# Estimates from a network trained on simulations for known or invented materials

crystal & space group & case & theory & remark & result \\
\hline
rhombohedral MgS & R3m & Mg(S) defect & ML-HSE & further charges may be stable & (1+/0) defect level above the top of the valence band 3.37 eV \\
In3O4F & Cmcm & - & ML-r²SCAN & - & hole effective mass 2.31 m₀ \\
Ge14H9ClN4O2 & P21 & - & ML-r2SCAN+rVV10 & - & effective mass of electrons 1.05 m₀ \\
SbW deposited on a-SiO2 & - & - & ML-r²SCAN & a learned potential made the glass; this method failed a lab check & eWF 4.40 eV \\
VB2 on top of AlN(10-10) & - & - & ML-r2SCAN with HSE06 band edges & this method failed a lab check & Schottky barrier to the conduction band 2.62 eV \\
RbAg2Cu3 & Cmmm & (010) surface & ML-r²SCAN & - & electron work function 1.98 eV \\
BaSnO3/NaTaO3 on KTa0.5Sb0.5O3(001) & - & - & an ML model of a dielectric-dependent hybrid + spin-orbit coupling & this method failed a lab check & conduction band offset Ec(NaTaO3) − Ec(BaSnO3) 0.80 eV \\
tetragonal PdCrWO6 & P42nm & - & ML-r2SCAN+U and PBEsol+U & - & high-frequency dielectric constant 14.4 \\
monoclinic Cs14Cd7As2Se17 & P21 & - & ML-r2SCAN+rVV10 & - & effective mass of electrons 2.9 m₀ \\
YZn on top of 3C-SiC(001) & - & - & ML-r2SCAN with HSE06 band edges & this method failed a lab check & Schottky barrier to the conduction band 0.40 eV \\
a-La36.8Y3.2O60 & - & - & ML-r2SCAN with HSE06's shift & a learned potential made the glass; this method failed a lab check & estimated Tauc gap 4.88 eV \\
trigonal CuSi2Mo3Se12 & P-3m1 & - & ML-r2SCAN+rVV10 & - & estimated electronic band gap 0.00 eV \\
orthorhombic NbFeB (311) & Pmma & - & ML-RPBE & - & DFT-RPBE adsorption energy E_ads of N -1.73 eV \\
SnO2(110) (P42/mnm)/HfO2(101) (P42/nmc) heterojunction & - & - & ML-r2SCAN+rVV10 with HSE06 band edges & - & valence band offset Ev(SnO2) − Ev(HfO2) -0.08 eV \\
NaTaO3/CaTi0.75Hf0.25O3 heterojunction grown on SrTiO3(001) & - & - & an ML model of a dielectric-dependent hybrid + spin-orbit coupling & this method failed a lab check & valence band offset Ev(NaTaO3) − Ev(CaHf0.25Ti0.75O3) -0.24 eV \\
cubic Mg2PdGa & Fm-3m & pair of Ga_Mg and Mg_Ga antisite defects, charge: 0 & ML-r²SCAN & - & formation energy of a pair of neighbouring anti-site defects 0.49 eV \\
Ta6S(10-1) (C2/c) on LaZn5(10-10) (P6/mmm) & - & - & ML-r2SCAN+rVV10 & this method failed a lab check & work of separation per unit area 3.29 J/m² \\
rhombohedral SiB2CS2 & R-3m & - & ML-r²SCAN & - & static dielectric constant ε0 7.6 \\
rhombohedral SrHfF6 (21-34) & R-3 & - & ML-r2SCAN+U+rVV10 & - & ionization potential 9.37 eV \\
rhombohedral LiNbO3 & R-3 & Cl(O) defect & ML-HSE & further charges may be stable & (1+/0) defect level above the top of the valence band 4.10 eV \\
orthorhombic Zr3Au2Zn9 & Immm & - & ML-r²SCAN & - & estimated electronic band gap 0.00 eV \\
tetragonal FZr4N5 (121) & I4/m & - & an ML model of the study of adsorption in HSE06+D4 (starting from r2SCAN's structures) & - & adsorption energy E_ads of CO calculated using HSE06 with the D4 dispersion correction -1.15 eV \\
face-centered cubic Pt & - & single aluminum impurity atom & ML-r²SCAN & - & enthalpy of solution from the pure element -2.96 eV \\
Hf(0001) (P63/mmc) on AgAlSe2(101) (I-42d) & - & - & ML-r2SCAN+rVV10 & this method failed a lab check & work of separation per unit area 2.27 J/m² \\